Machine-learning estimates for real and hypothetical materials (not first-principles results).

BaGdZn$_3$ScO$_7$ (No. 2), (1-11) slab, from the bulk band edges by ML-HSE06 hybrid DFT => valence band maximum below the vacuum level 6.33 eV
ScPS$_4$ (No. 63), (001) slab, from the bulk band edges by ML-HSE06 hybrid DFT => valence band maximum below the vacuum level 6.93 eV
Lu2AsP (P-4m2), (112) surface, from the bulk band edges by ML-r2SCAN meta-GGA => valence band maximum below the vacuum level 4.49 eV
Sr$_6$Y$_2$O$_9$ (No. 164), (10-11) slab, from the bulk band edges by ML-HSE06 hybrid DFT => valence band maximum below the vacuum level 4.60 eV
ScTaO$_4$ (No. 60), (010) slab, from the bulk band edges by ML-HSE06 hybrid DFT => valence band maximum below the vacuum level 7.89 eV
KSbS (No. 14), (010) slab, from the bulk band edges by ML-r2SCAN meta-GGA => valence band maximum below the vacuum level 3.80 eV
La$_2$SmBi$_9$O$_{18}$ (No. 2), (2-21) slab, from the bulk band edges by ML-r2SCAN meta-GGA (remark: 4f levels left out) => valence band maximum below the vacuum level 5.06 eV
Ba$_2$ZrSnO$_6$ (No. 225), (331) slab, from the bulk band edges by ML-r2SCAN meta-GGA => valence band maximum below the vacuum level 6.03 eV
InO (P63mc), (10-10) surface, from the bulk band edges by ML-HSE06 hybrid DFT => valence band maximum below the vacuum level 5.60 eV
CoSb$_2$S$_2$O$_4$F$_{12}$ (No. 2), (1-10) slab, from the bulk band edges by ML-HSE06 hybrid DFT => valence band maximum below the vacuum level 9.25 eV
FrCuMnF$_6$ (No. 2), (1-10) slab, from the bulk band edges by ML-r2SCAN+U => valence band maximum below the vacuum level 6.21 eV
In$_2$GeSe (No. 122), (110) slab, from the bulk band edges by ML-r2SCAN meta-GGA => valence band maximum below the vacuum level 5.00 eV
CaRuW3F24 (Pbam), (010) surface, from the bulk band edges by ML-r2SCAN meta-GGA => valence band maximum below the vacuum level 8.49 eV
Sr$_3$BiAs$_3$ (No. 64), (021) slab, from the bulk band edges by ML-r2SCAN+rVV10 => valence band maximum below the vacuum level 3.35 eV
YScO3 (R-3), (0001) surface, from the bulk band edges by ML-HSE06 hybrid DFT => valence band maximum below the vacuum level 4.77 eV
triclinic Ni2CoMoO6 (010) surface (No. 2), from the bulk band edges by ML-r2SCAN+U => valence band maximum below the vacuum level 5.90 eV
Sr$_2$Zr$_2$Al$_3$BiO$_{12}$ (No. 156), (21-30) slab, from the bulk band edges by ML-HSE06 hybrid DFT => valence band maximum below the vacuum level 7.00 eV
spinel Mg$_2$SiO$_4$, (110) slab, from the bulk band edges by ML-r2SCAN+U => valence band maximum below the vacuum level 6.89 eV
CaTi$_2$TeO$_8$ (No. 8), (20-1) slab, from the bulk band edges by ML-HSE06 hybrid DFT => valence band maximum below the vacuum level 8.25 eV
Ba$_4$Ge$_3$O$_{10}$ (No. 139), (110) slab, from the bulk band edges by ML-HSE06 hybrid DFT => valence band maximum below the vacuum level 6.56 eV
HgAl$_2$F$_6$ (No. 227), (100) slab, from the bulk band edges by ML-HSE06 hybrid DFT => valence band maximum below the vacuum level 7.81 eV
KFe(CO$_3$)$_2$ (No. 148), (11-20) slab, from the bulk band edges by ML-r2SCAN meta-GGA => valence band maximum below the vacuum level 7.17 eV
ScSb$_3$Te$_6$ (No. 2), (011) slab, from the bulk band edges by ML-r2SCAN+rVV10 => valence band maximum below the vacuum level 4.94 eV
Ni$_3$Mo$_2$O$_8$(TeO$_3$) (No. 12), (001) slab, from the bulk band edges by ML-HSE06 hybrid DFT => valence band maximum below the vacuum level 8.12 eV
PtAu2MoO6 (Pbcm), (010) surface, from the bulk band edges by ML-r2SCAN meta-GGA => valence band maximum below the vacuum level 6.03 eV
Bi$_2$OSe$_2$ (No. 12), (001) slab, from the bulk band edges by ML-r2SCAN+rVV10 => valence band maximum below the vacuum level 5.48 eV
ordered W$_{0.5}$Mo$_{0.5}$O$_2$ (No. 15), (001) slab, from the bulk band edges by ML-HSE06 hybrid DFT => valence band maximum below the vacuum level 5.30 eV
CaCoRhO$_4$ (No. 62), (012) slab, from the bulk band edges by ML-HSE06 hybrid DFT => valence band maximum below the vacuum level 5.83 eV
AgCd$_2$RbS$_4$ (No. 31), (110) slab, from the bulk band edges by ML-HSE06 hybrid DFT => valence band maximum below the vacuum level 5.14 eV
ZnSiAs$_2$ (No. 115), (114) slab, from the bulk band edges by ML-HSE06 hybrid DFT => valence band maximum below the vacuum level 5.14 eV
SiSF$_2$ (No. 4), (110) slab, from the bulk band edges by ML-HSE06 hybrid DFT => valence band maximum below the vacuum level 8.37 eV
Nd$_2$MoO$_6$ (No. 142), (112) slab, from the bulk band edges by ML-HSE06 hybrid DFT (remark: 4f levels left out) => valence band maximum below the vacuum level 6.77 eV